According to ML-r2SCAN meta-GGA, AgLaTe2 (space group P2_1/c, no. 14) has a K_0 of 45.6 GPa. At the ML-r2SCAN meta-GGA level, Ga12HgRb4Sb6P4 (space group I-43m, no. 217) shows a K_0 of 53 GPa.